Estimated by a model fitted to DFT

ML-HSE06 predicts that the F_i-N_i complex in monoclinic HfO2 (remark: shallow levels aren't counted) has a thermodynamic charge transition level (+3/+2) from the valence band of 0.38 eV.

surrogate r2SCAN predicts that interstitial Pd atoms with charge +3 in Ga2O3 (space group C2/m) (β-phase) has a migration energy of 0.92 eV.

ML-HSE06 gives substitutional iodine on the oxygen sublattice next to manganese substituting for germanium in quartz-type GeO2 (remark: shallow levels aren't counted) a +2/+1 charge-state transition energy above the VBM of 1.38 eV.

ML-HSE06 gives a nickel interstitial beside a Ga_Al substitution in wurtzite AlN a charge-conserving binding energy for Ga_Al(0) + Ni_i(+2) → Ga_Al–Ni_i(+2) of 0.06 eV.

estimated HSE06 gives Nb on Ga's site next to interstitial H in zinc-blende GaSb a binding energy (positive if they attract) (Fermi level at the conduction band's bottom) of 0.25 eV.

ML-estimated HSE06 predicts that a complex of a single Be interstitial and one Li atom in place of a host C atom at nearest-neighbour separation in C (space group Fd-3m) has a binding energy (positive if they attract) (Fermi level at the conduction band's bottom) of 2.57 eV.

surrogate HSE06 gives Be on In's site next to Fe on Ga's site in InGaZnO4 (space group P2/m) (an ordered alloy) an equilibrium binding energy at the valence band's top of 0.1 eV.

ML-predicted r2SCAN predicts that migration of interstitial Ti in BeO (space group P63mc) (wurtzite, charge 0) has a kinetic barrier to long-range diffusion of 1.28 eV.

estimated HSE06 predicts that As on Al's site next to F on O's site in α-Al2O3 has a binding energy with pair and constituents neutral of 3.09 eV.

surrogate HSE06 predicts that the B_Hf-Li_Zr complex in Hf0.5Zr0.5O2 in hafnia's polar orthorhombic form, with Hf and Zr in alternate (001) planes has a binding energy (positive if they attract) (Fermi level at mid-gap) of 0.12 eV.

ML-HSE06 gives a complex of one Mn atom in an interstitial position and an extra Cu atom between lattice sites at nearest-neighbour separation in monoclinic ZrO2 (space group P21/c) an energy lowering upon pairing, Cu_i(+1) + Mn_i(0) → Cu_i–Mn_i(+1) of 0.43 eV.

ML-HSE06 predicts that the K_Al-V_Al pair in rhombohedral perovskite LaAlO3 has a charge-conserving binding energy for K_Al(-2) + v_Al(-3) → K_Al–v_Al(-5) of -0.43 eV.

estimated HSE06 predicts that N on Si's site next to P on Si's site in SiGe, ordered as zinc blende (the real alloy is random) has a binding energy (attraction positive) for N_Si(0) + P_Si(+1) → N_Si–P_Si(+1) of 0.18 eV.

ML-estimated HSE06 gives the 1NN complex of substitutional La on the Mg site with an extra Mn atom between lattice sites in periclase (MgO) (remark: shallow levels aren't counted) a position of the +2/+1 level above the VBM of 4.1 eV.

estimated HSE06 gives an In atom occupying a B site paired with Sr substituting for B in h-BN (space group P63/mmc) an energy gain upon In_B(-1) + Sr_B(-1) → In_B–Sr_B(-2) of 0.37 eV.

ML-predicted HSE06 gives the 1NN complex of a single F atom replacing O with a single La atom replacing Ti in rutile TiO2 a binding energy (positive if they attract) (F_O(+1) + La_Ti(+1) → F_O–La_Ti(+2)) of 0.19 eV.